Machine-learning estimates, not calculations

With surrogate HSE06, we obtain for N on O's site next to interstitial Cr in A-type La2O3 (remark: shallow levels aren't counted) an energy of the -1/-2 transition above the valence band top of 5.03 eV.

With ML-predicted r2SCAN, we obtain for Co migration by the interstitial mechanism in GeO2 [P42/mnm] (rutile, charge +2) a migration barrier of 0.51 eV.

With estimated HSE06, we obtain for B on Hf's site next to interstitial F in polar orthorhombic HfO2 a binding energy at E_F = mid-gap of 0.54 eV.

Calculations on the Cl-on-O substitution in the first coordination shell of B on the Zr sublattice in monoclinic ZrO2 [P21/c] with ML-predicted HSE06 (remark: shallow levels aren't counted) yield a (-1/-2) level measured from the valence band maximum of 5.04 eV.

With ML-predicted HSE06, we obtain for the Cu interstitial and P at a site normally held by Zn on neighbouring sites in zinc-blende ZnTe a binding energy with pair and constituents neutral of 1.84 eV.

Calculations on the H_i-Li_i complex in α-quartz SiO2 with estimated HSE06 (remark: shallow levels aren't counted) yield a ε(+2/0) − E_V of 3.59 eV.

With ML-predicted HSE06, we obtain for Re on Ga's site next to Sn on Zn's site in InGaZnO4 [P2/m] (an ordered alloy) (remark: shallow levels aren't counted) a ε(+6/+5) − E_V of 0.84 eV.

Calculations on Zn on Sc's site next to a vacancy of Sc in bixbyite Sc2O3 with surrogate HSE06 yield a complex binding energy, Zn_Sc(-1) + v_Sc(0) → Zn_Sc–v_Sc(-1) of 0.6 eV.